Estimated by a model fitted to DFT

{"formula": "MgO", "sg": "Fm-3m", "case": "nearest-neighbor pair of Na in place of one Mg atom and As on the Mg site", "xc": "surrogate HSE06", "binding energy at E_F = the valence band's top [eV]": 1.08}
{"formula": "α-Al2O3", "case": "silver substituting for aluminum next to an extra, interstitial carbon atom", "xc": "ML-HSE06", "charge-conserving binding energy for Ag_Al(-2) + C_i(+2) → Ag_Al–C_i(0) [eV]": 2.87}
{"formula": "c-BN", "case": "Ba_B-F_i complex", "xc": "surrogate HSE06", "remark": "shallow levels aren't counted", "transition level above valence band (+2/+1) [eV]": 0.54}
{"formula": "β-Ga2O3", "case": "complex of zirconium on the gallium site and zirconium replacing a gallium atom", "xc": "ML-HSE06", "binding energy (positive if they attract) (Fermi level at mid-gap) [eV]": -0.31}
{"formula": "InGaZnO4", "sg": "P2/m", "case": "1NN complex of a vacancy on the In sublattice with Re substituting for Zn, an ordered alloy", "xc": "ML-HSE06", "remark": "shallow levels aren't counted", "E(+1/0) − E_VBM [eV]": 1.74}
{"formula": "4H-SiC", "case": "S substituting for Si directly beside Au on the C sublattice", "xc": "surrogate HSE06", "fixed-charge binding energy for Au_C(-1) + S_Si(0) → Au_C–S_Si(-1) [eV]": 3.39}
{"formula": "TiO2", "sg": "P42/mnm", "case": "interstitial Ta atom, q = +3, rutile", "xc": "ML-predicted HSE06", "long-range migration barrier [eV]": 1.82}
{"formula": "rutile GeO2", "case": "nearest-neighbour configuration of substitutional As on the Ge site and the Cl_O substitutional defect", "xc": "ML-predicted HSE06", "remark": "shallow levels aren't counted", "+2/0 level, VBM-referenced [eV]": 2.87}
{"formula": "Ge", "case": "Cl(i) in the -1 charge state, diamond-cubic", "xc": "surrogate HSE06", "kinetic barrier to long-range diffusion [eV]": 1.23}
{"formula": "Si2N2O", "case": "+3 state of interstitially diffusing Sc, orthorhombic", "xc": "ML-HSE06", "kinetic barrier to long-range diffusion [eV]": 1.01}
{"formula": "beta-Si3N4", "case": "1NN complex of As occupying one N site with Ga occupying one Si site", "xc": "estimated HSE06", "binding energy of the complex formed via As_N(+1) + Ga_Si(-1) → As_N–Ga_Si(0) [eV]": 1.07}
{"formula": "monoclinic HfO2", "case": "C substituting for Hf and the Ta_Hf substitutional defect on neighbouring sites", "xc": "ML-predicted HSE06", "binding energy of the pair in charge state +4 [eV]": -0.14}